LaMg2(110) contact to BiOI(001) | ML-r2SCAN+rVV10 with HSE06 band edges (remark: this method failed a lab check) | electron barrier: -0.58 eV
hexagonal MoS2 in P6_3/mmc, F_S defect | ML-HSE06 hybrid DFT (remark: further charges may be stable) | transition level above valence band (+1/0): 0.61 eV
In0.25Ga0.75As0.75Sb0.25/In0.375Ga0.625As0.8125Sb0.1875 on GaSb(001) | ML-HSE06 with spin–orbit coupling (remark: this method failed a lab check) | electron barrier from the first layer into the second: -0.05 eV
monoclinic Fe2Sr3O4Cl2 in C2 | ML-r2SCAN+U | mean linear thermal expansion at 300 K: 15.2 ppm/K
triclinic Mg3Ca4Te5SeS in P-1 | ML-HSE06 hybrid DFT | predicted band gap: 2.60 eV
trigonal CaSb2O6 in P-31m, H_i defect | ML-DD-RSH-CAM (remark: further charges may be stable) | transition level above valence band (+1/0): 6.14 eV
monoclinic PbNiS2O8 in C2/m | ML-HSE06 hybrid DFT | predicted band gap: 5.52 eV
non-crystalline TiO2–Y2O3–SiO2 (61.7 mol% TiO2, 14.3 mol% Y2O3, 24 mol% SiO2) | ML-r2SCAN meta-GGA (remark: a learned potential made the glass) | predicted gap with tail states: 3.13 eV
LaScO3/Ba0.5Sr0.5Hf0.25Ti0.75O3 on SrTiO3(001) | an ML model of a dielectric-dependent hybrid with spin–orbit coupling (remark: this method failed a lab check) | hole barrier from the first layer into the second: 0.01 eV
tetragonal Al2Pt in I4/mmm | ML-r2SCAN meta-GGA | formation energy: -0.87 eV/atom
monoclinic La2GaAs3 in Cc, As_La defect | ML-HSE06 hybrid DFT (remark: further charges may be stable) | transition level above valence band (+1/0): 0.26 eV
cubic Pd2VSb in Fm-3m | ML-r2SCAN meta-GGA | bulk modulus: 143 GPa